Surrogate-model predictions

[ML-estimated DFT-HSE06] h-BN [#194], aluminum substitutional on boron neighboring a strontium substitutional on boron (Al_B–Sr_B) (remark: shallow levels aren't counted): (0/1+) donor level below the conduction band = 3.89 eV
[surrogate DFT-HSE06] α-quartz SiO2 [#154], carbon substitutional on oxygen neighboring a lithium interstitial (C_O–Li_i) (remark: shallow levels aren't counted): (2+/3+) triple donor level above the valence band = 1.06 eV
[surrogate DFT-HSE06] m-ZrO2, zirconium vacancy neighboring a potassium interstitial (V_Zr–K_i) (remark: shallow levels aren't counted): (1−/1+) transition level below the conduction band = 3.6 eV
[estimated DFT-HSE06] wurtzite GaN [P63mc], Ga on N's site next to interstitial Ni (remark: shallow levels aren't counted): (2+/4+) transition level above the valence band = 0.37 eV
[ML-predicted DFT-HSE06] GeO2 [P3121], H migration by the interstitial mechanism, α-quartz, charge -1: migration barrier = 0.63 eV
[ML-estimated DFT-HSE06] HfZrO4 [Pc], C on Hf's site next to Li on Hf's site, an ordered alloy (remark: shallow levels aren't counted): (1+/2+) double donor level above the valence band = 0.81 eV
[ML-DFT-HSE06] monoclinic HfO2, aluminum substitutional on hafnium neighboring a copper substitutional on hafnium (Al_Hf–Cu_Hf) (remark: shallow levels aren't counted): (0/1+) donor level below the conduction band = 5.24 eV
[surrogate DFT-HSE06] alpha-Al2O3 [#167], arsenic substitutional on oxygen neighboring a copper substitutional on aluminum (As_O–Cu_Al): binding energy of the complex for As_O^{4+} + Cu_Al^{1+} → (As_O–Cu_Al)^{5+} (energy cost of separating the pair) = 3.31 eV
[surrogate DFT-HSE06] zinc-blende SiGe, tin substitutional on germanium neighboring a lithium interstitial (Sn_Ge–Li_i), long-range-ordered alloy: binding energy of the complex for Fermi energy at mid-gap (energy cost of separating the pair) = 0.09 eV
[estimated DFT-r2SCAN] Si3N4 [P63/m], In migration by the interstitial mechanism, β-phase, charge +3: migration barrier = 0.17 eV
[surrogate DFT-HSE06] 4H-SiC, cobalt substitutional on silicon neighboring a vanadium substitutional on silicon: binding energy of the complex for Fermi energy at the valence band edge (energy cost of separating the pair) = -0.22 eV
[estimated DFT-HSE06] hexagonal La2O3 [P-3m1], Al on La's site next to C on O's site (remark: shallow levels aren't counted): (2+/4+) transition level above the valence band = 3.03 eV